| compound | symmetry | case | method | ionization energy [eV] |
|---|---|---|---|---|
| Al23In8BP32 | P-42m | (100)-oriented surface, from the bulk band edges | ML-r2SCAN meta-GGA | 5.73 |
| Rb2LiSn4 | P-1 | (101) surface, from the bulk band edges | ML-HSE06 hybrid DFT | 3.12 |
| RhSbP | P21/c | (10-1)-oriented surface, from the bulk band edges | ML-HSE06 hybrid DFT | 5.12 |
| C11H9NO4 | P-1 | (001)-oriented surface, from the bulk band edges | ML-r2SCAN+U | 5.72 |
| Ac2InS5H | Cmc21 | (011)-oriented surface, from the bulk band edges | ML-r2SCAN meta-GGA | 5.78 |
| Al4LiBO8 | F-43m | (331)-oriented surface, from the bulk band edges | ML-r2SCAN meta-GGA | 7.46 |
| Tl2U2HfCeO11 | P-1 | (01-1)-oriented surface, from the bulk band edges | ML-r2SCAN meta-GGA | 6.12 |
| La2CaO4 | Pnma | (001)-oriented surface, from the bulk band edges | ML-HSE06 hybrid DFT | 6.12 |